Rough figures, taken from calculations and perturbed at random

{"compound": "cadmium telluride (CdTe)", "system": "Ga_Cd-Cl_Te complex", "method": "approximate DFT-HSE06", "(0/+2) thermodynamic transition level above the valence band edge [eV]": 1.46}
{"compound": "zircon-type hafnium silicate", "system": "V_Hf-Si_Hf complex", "method": "approximate DFT-HSE06", "remark": "the host may rearrange around Si_Hf–v_Hf(+3); the host may rearrange around Si_Hf(+2); the host may rearrange around v_Hf(+2)", "binding energy Eb (EF at the VBM, positive means attraction) [eV]": 1.43}
{"compound": "InGaZnO4", "space_group": "P2/m", "system": "N on O's site next to a vacancy of Zn, an ordered alloy", "method": "approximate DFT-HSE06", "remark": "N_O–v_Zn(+3) can rearrange into a lower defect; the host may rearrange around N_O–v_Zn(+3); N_O–v_Zn(+2) can rearrange into a lower defect; the host may rearrange around N_O–v_Zn(+2); N_O–v_Zn can rearrange into a lower defect", "(+2/+3) thermodynamic transition level below the conduction band edge [eV]": 1.54}
{"compound": "alpha-quartz silica", "system": "Oᵢ-C_Si complex", "method": "approximate DFT-HSE06", "remark": "the host may rearrange around C_Si–O_i(+2)", "(+1/+2) thermodynamic transition level above the valence band edge [eV]": 0.25}
{"compound": "zinc-blende GaAs", "space_group": "F-43m", "system": "Ga on As's site next to interstitial Li", "method": "approximate DFT-HSE06", "binding energy Eb (Ga_As (q = -2) + Liᵢ (q = +1) ⇌ (Ga_As–Liᵢ) (q = -1), positive means attraction) [eV]": 1.19}
{"compound": "polar orthorhombic hafnium oxide", "space_group": "No. 29", "system": "Ta_Hf-Sc_Hf complex", "method": "approximate DFT-HSE06", "remark": "some electrons of Sc_Hf–Ta_Hf(-5) may be the host's own; Sc_Hf–Ta_Hf(-5) may not be converged; some electrons of Ta_Hf(-4) may be the host's own", "binding energy Eb (Sc_Hf (q = -1) + Ta_Hf (q = -4) ⇌ (Sc_Hf–Ta_Hf) (q = -5), positive means attraction) [eV]": -0.61}
{"compound": "ordered ferroelectric HZO", "system": "interstitial As diffusion, q = +5", "method": "approximate DFT-r2SCAN", "barrier to migration in the [1 0 0] direction [eV]": 2.91}
{"compound": "monoclinic gallium oxide", "system": "F_O-F_O complex", "method": "approximate DFT-HSE06", "binding energy Eb (neutral defects, positive means attraction) [eV]": -0.19}